According to ML-r2SCAN, BiV3(PO4)6 (R3) has a strongest infrared line's intensity of 13139 km/mol.